Surrogate-model predictions

With ML-estimated r²SCAN+rVV10, we obtain for CsCl-type ErMg(100)/hexagonal TiSe(10-10) a work of separation of 2 J/m2. Calculations on CuAu(101) on BaO-ended cubic perovskite-type BaSnO3(001) with ML-estimated r²SCAN+rVV10 (remark: this method failed a lab check: a work of adhesion's change between two substrates) yield a work of separation of 0.7 J/m2. With ML-estimated r²SCAN+rVV10, we obtain for I41/amd WB(112) on Fm-3m DyH2(111) a work of separation of 2.7 J/m2. With ML-estimated r²SCAN+rVV10, we obtain for Cmcm Ca3VN3(001) on R-3m B6O(10-11) a work of separation of 3 J/m2. With ML-estimated r²SCAN+rVV10, we obtain for trigonal Ag2F(10-10)/cubic CrN(100) (remark: this method failed a lab check: work of separation) a work of separation of 2.3 J/m2. Calculations on orthorhombic Nb5B6(010)/hexagonal Ti2GaC(10-10) with ML-estimated r²SCAN+rVV10 yield a work of separation of 4.1 J/m2. Calculations on Fm-3m LiCl(100) on P63mc CdBr2(0001) [4H polytype] with ML-estimated r²SCAN+rVV10 yield a work of separation of 0.2 J/m2. Calculations on cubic LuS(100)/rhombohedral SrCN2(11-20) with ML-estimated r²SCAN+rVV10 (remark: this method failed a lab check: work of separation) yield a work of separation of 0.9 J/m2. Calculations on hexagonal Zr5Al3C(0001)/α-GaF3(0001) with ML-estimated r²SCAN+rVV10 (remark: this method failed a lab check: work of separation) yield a work of separation of 3.4 J/m2. Calculations on Fm-3m Al(100) on Pna21 BiInO3(110) with ML-estimated r²SCAN+rVV10 (remark: this method failed a lab check: work of separation) yield a work of separation of 1.1 J/m2. With ML-estimated r²SCAN+rVV10, we obtain for Fm-3m Ag(111) on P4/mmm FePd(101) a work of separation of 2.6 J/m2. With ML-estimated r²SCAN+rVV10, we obtain for α-V3S(110)/tetragonal NaMgAs(001) (remark: this method failed a lab check: work of separation) a work of separation of 0.6 J/m2.